Machine-learning estimates, not calculations

ceria (CeO₂) (space group Fm3̄m), N-for-O substitution adjacent to a Li-for-Ce substitution / ML-hybrid DFT (HSE06) (remark: shallow levels aren't counted) / transition level (3−/4−) below Ec: 1.09 eV
zinc-blende gallium arsenide (space group F4̄3m), Li interstitial adjacent to an O-for-As substitution / ML-hybrid DFT (HSE06) (remark: shallow levels aren't counted) / transition level (2+/0) below Ec: 0.89 eV
corundum (alumina), P-for-O substitution adjacent to a Ga-for-Al substitution / ML-estimated hybrid DFT (HSE06) (remark: shallow levels aren't counted) / double donor level (2+/+) below Ec: 6.08 eV
2H-tungsten diselenide, W monovacancy adjacent to a Sc-for-W substitution / ML-estimated hybrid DFT (HSE06) (remark: shallow levels aren't counted) / acceptor level (0/−) below Ec: 0.9 eV
α-quartz silica, Se-for-O substitution adjacent to a Mg-for-Si substitution / surrogate hybrid DFT (HSE06) (remark: shallow levels aren't counted) / donor level (+/0) below Ec: 5.2 eV
β-Ga2O3 (space group C2/m), Ag on Ga's site next to interstitial F / ML-predicted hybrid DFT (HSE06) (remark: shallow levels aren't counted) / triple acceptor level (2−/3−) below Ec: 1.65 eV
baddeleyite-type hafnium oxide, K-for-Hf substitution adjacent to a F-for-O substitution / estimated hybrid DFT (HSE06) (remark: shallow levels aren't counted) / double donor level (2+/+) below Ec: 5.08 eV
tetragonal strontium titanate (space group I4/mcm), Be-for-Ti substitution adjacent to a B-for-Sr substitution / ML-estimated hybrid DFT (HSE06) (remark: shallow levels aren't counted) / transition level (−/3−) below Ec: 0.13 eV
sinoite (disilicon dinitride oxide), F interstitial adjacent to a Ca-for-Si substitution / surrogate hybrid DFT (HSE06) (remark: shallow levels aren't counted) / double donor level (2+/+) below Ec: 6.57 eV
hexagonal La2O3 (space group P-3m1), Ga on O's site next to S on O's site / ML-hybrid DFT (HSE06) (remark: shallow levels aren't counted) / transition level (7+/5+) below Ec: 3.99 eV
zirconium silicate (space group I4₁/amd), Cl interstitial adjacent to a Cd-for-Zr substitution / ML-hybrid DFT (HSE06) (remark: shallow levels aren't counted) / double donor level (2+/+) below Ec: 6.36 eV
silicon-I, Co interstitial adjacent to substitutional Re / ML-estimated hybrid DFT (HSE06) (remark: shallow levels aren't counted) / donor level (+/0) below Ec: 0.36 eV
rutile GeO2 (space group P42/mnm), Sb on Ge's site next to interstitial C / ML-estimated hybrid DFT (HSE06) (remark: shallow levels aren't counted) / double donor level (2+/+) below Ec: 1.35 eV
cubic yttrium oxide (space group Ia3̄), Be interstitial adjacent to an In-for-Y substitution / ML-hybrid DFT (HSE06) (remark: shallow levels aren't counted) / transition level (2+/0) below Ec: 1.4 eV
wurtzite AlN (space group P63mc), Ni on Al's site next to Sc on Al's site / surrogate hybrid DFT (HSE06) (remark: shallow levels aren't counted) / double acceptor level (−/2−) below Ec: 0.67 eV
cubic diamond (carbon), F interstitial adjacent to substitutional Al / ML-predicted hybrid DFT (HSE06) (remark: shallow levels aren't counted) / acceptor level (0/−) below Ec: 3.62 eV
3C-SiC (space group F-43m), interstitial Cr next to interstitial H / ML-predicted hybrid DFT (HSE06) (remark: shallow levels aren't counted) / double donor level (2+/+) below Ec: 1.21 eV
cassiterite (tin dioxide), Si-for-Sn substitution adjacent to a Mo-for-Sn substitution / ML-hybrid DFT (HSE06) (remark: shallow levels aren't counted) / double donor level (2+/+) below Ec: 0.68 eV
zinc-blende gallium phosphide, Cr interstitial adjacent to a N-for-P substitution / ML-predicted hybrid DFT (HSE06) (remark: shallow levels aren't counted) / acceptor level (0/−) below Ec: 0.08 eV
rhombohedral LaAlO3 (space group R-3c), Fe on Al's site next to interstitial Fe / ML-hybrid DFT (HSE06) (remark: shallow levels aren't counted) / double donor level (2+/+) below Ec: 3.19 eV
HZO (space group Pc), Co interstitial adjacent to a Ta-for-Hf substitution, compositionally ordered alloy / estimated hybrid DFT (HSE06) (remark: shallow levels aren't counted) / double acceptor level (−/2−) below Ec: 0.55 eV